Machine-learning estimates, not calculations

Formula & Theory & Remark & Work of separation [J/m²] \\
\hline
film of fcc Cu(110) on tetragonal InGaSb2(112) [zincblende (110)] & surrogate r²SCAN+rVV10 & this method failed a lab check: work of separation & 2.02 \\
film of cubic ZnSe(110) on rhombohedral SmSI(0001) & surrogate r²SCAN+rVV10 & - & 0.2 \\
film of trigonal Ni2In3(10-10) on hexagonal MoS2(0001) & surrogate r²SCAN+rVV10 & this method failed a lab check: work of separation & 0.87 \\
film of orthorhombic Ru2Si(001) on cubic LuRh2(100) & surrogate r²SCAN+rVV10 & - & 3.85 \\
Pm-3m TbMg(110) on C2/c ZnSiO3(100) & surrogate r²SCAN+rVV10 & this method failed a lab check: work of separation & 2.38 \\
film of cubic Lu2Ti2O7(110) on tetragonal BaTiO3(100) & surrogate r²SCAN+rVV10 & - & 1.18 \\
film of cubic NaCl(110) on cubic Mg2Sn(110) & surrogate r²SCAN+rVV10 & - & 0.46 \\
film of B27-TiB(001) on fcc Au(110) & surrogate r²SCAN+rVV10 & - & 3.74 \\
film of monoclinic NbAs2(20-1) on orthorhombic TaNi3(100) & surrogate r²SCAN+rVV10 & - & 3.52 \\
film of cubic Laves phase YNi2(111) on monoclinic In2Ge2O7(010) & surrogate r²SCAN+rVV10 & this method failed a lab check: work of separation & 3.23 \\
Fm-3m CoSi2(111) on Fm-3m Yb(111) & surrogate r²SCAN+rVV10 & - & 3.28 \\
film of orthorhombic Hf3AlN(010) on cubic FeRh(100) & surrogate r²SCAN+rVV10 & - & 4.18 \\
film of cubic YIr2(111) on cubic CdTe(111)B & surrogate r²SCAN+rVV10 & this method failed a lab check: work of separation & 2.18 \\
F-43m BP(100) on Pnma MgB4(101) & surrogate r²SCAN+rVV10 & - & 3.32 \\
Pmmn RuB2(110) on Pa-3 CoS2(100) & surrogate r²SCAN+rVV10 & - & 1.85 \\
film of tetragonal V3B2(100) on β-K2SO4(001) & surrogate r²SCAN+rVV10 & this method failed a lab check: work of separation & 0.94 \\